{"compound": "Ag2HgSnS4", "space_group": "I-42m, tetragonal", "system": "neutral S monovacancy, S-rich", "method": "ML-r²SCAN+rVV10", "unrelaxed formation energy [eV]": 2.4}
{"compound": "ScHfGe", "space_group": "P-62m", "system": "neutral Sc vacancy, Sc-rich", "method": "ML-r²SCAN", "unrelaxed formation energy [eV]": 3.0}
{"compound": "LaPd2Zn", "space_group": "Fm-3m", "system": "neutral Pd vacancy, Pd-rich", "method": "ML-r²SCAN", "unrelaxed formation energy [eV]": 1.0}
{"compound": "MoPtB", "space_group": "Cmcm, orthorhombic", "system": "neutral Mo monovacancy, Mo-rich", "method": "ML-r²SCAN", "unrelaxed formation energy [eV]": 2.4}
{"compound": "barium metavanadate (BaV2O6)", "space_group": "P-1, triclinic", "system": "neutral O monovacancy, O-rich", "method": "ML-r²SCAN", "unrelaxed formation energy [eV]": 4.6}
{"compound": "ScClS", "space_group": "Pnma, orthorhombic", "system": "neutral Cl monovacancy, Cl-rich", "method": "ML-r²SCAN", "unrelaxed formation energy [eV]": 4.6}
{"compound": "YSr3Si", "space_group": "P21/c, monoclinic", "system": "neutral Si monovacancy, Si-rich", "method": "ML-r²SCAN", "unrelaxed formation energy [eV]": 2.1}
{"compound": "IrGe2", "space_group": "Cmce, orthorhombic", "system": "neutral Ge monovacancy, Ge-rich", "method": "ML-r²SCAN", "unrelaxed formation energy [eV]": 1.9}